A fitted model's guesses for real and hypothetical materials:

Compound & Space group & Case & Method & Average surface stress (fxx + fyy)/2 (positive in tension) [N/m] \\
\hline
TmNi₁₂B₆(101̄1) surface & R3̄m & - & ML-r2SCAN meta-GGA & 1.9 \\
LaYW2O8 & P-1 & (100) surface & ML-r2SCAN meta-GGA & 0.7 \\
V₈SnN₄(001) surface & I4/m & - & ML-r2SCAN meta-GGA & 1.8 \\
AgC₃O₃N₂H₃S(101̄) surface & P2₁/c & - & ML-r2SCAN meta-GGA & 0.1 \\
Mn₆Co₄Si₃Sn₃(101̄4) surface & R3̄c & - & ML-r2SCAN meta-GGA & 1.3 \\
MoNi₅(010) surface & Cmmm & - & ML-r2SCAN meta-GGA & 2.4 \\
Sr₄PNSe(001) surface & Cmcm & - & ML-r2SCAN meta-GGA & 0.7 \\
Mg₅SiN₄(011̄8) surface & R3̄m & - & ML-r2SCAN meta-GGA & 1.5 \\
Sr₂Si (distrontium silicide) & Pnma & (013) slab & ML-r2SCAN meta-GGA & 0.5 \\
CrIrSe4 & P21/c & (010) surface & ML-r2SCAN+rVV10 & 0.8 \\
Sc9VB13 & Pmmn & (001) surface & ML-r2SCAN meta-GGA & 1.7 \\
Zr7Ag36Pd2W & P-6m2 & (0001) surface & ML-r2SCAN meta-GGA & 1.2 \\
FeNb₃Ni₆(0001) surface & P6₃22 & - & ML-r2SCAN meta-GGA & 2.0 \\
Mn₂O(101̄0) surface & P3̄m1 & - & ML-r2SCAN meta-GGA & 0.7 \\
SrHg₂Sb₂(101̄0) surface & P3̄m1 & - & ML-r2SCAN+rVV10 & 0.2 \\
YZrO2N & P-3m1 & (10-12) surface & ML-r2SCAN meta-GGA & 2.0 \\